Learned estimates of DFT results for known or invented materials (not first-principles results).

ML-r2SCAN with HSE06's shift run on a-Mg–Ni–N (58 at.% Mg, 12 at.% Ni and 30 at.% N, ρ = 2.938 g/cm³) (remark: a learned potential made the glass; this method failed a lab check) finished: refractive index at 633 nm = 2.69